## Ba5 Ge1 Si2 [I4/mcm, no. 140]
ML-DFT (r2SCAN) results
absorption of a small sphere in water (700 to 1350 nm): 4.74 μm²/μm³

## Sn1 W1 Zr1 [I4/mmm, no. 139]
ML-DFT (r2SCAN) results
absorption of a small sphere in water (700 to 1350 nm): 4.54 μm²/μm³

## Ba2Pd6SrP [C2/m]
ML-DFT (r2SCAN) results
absorption of a small sphere in water (700 to 1350 nm): 6.77 μm²/μm³

## Cu1 Mg3 Rh1 Sc3 Zn1 [P$\bar{6}$, no. 174]
ML-DFT (r2SCAN) results
absorption of a small sphere in water (700 to 1350 nm): 4.84 μm²/μm³